{"compound": "NaNb₂Te₄ (sodium niobium telluride)", "space_group": "Imm2, No. 44", "method": "ML-r2SCAN+rVV10", "bulk modulus B0 [GPa]": 41}
{"compound": "AlGa₆Si (aluminum gallium silicide)", "space_group": "Imma, No. 74", "system": "(001)-oriented surface", "method": "ML-r2SCAN+rVV10", "surface energy γ [J/m2]": 0.8}
{"compound": "Zr₆FeAl₂/Ge(110) stack", "method": "ML-r²SCAN", "interface energy per unit area [J/m2]": -0.5}
{"compound": "Ca5Ag9Si7", "space_group": "P-6", "method": "ML-r2SCAN+rVV10", "enthalpy of formation [eV/atom]": -0.3}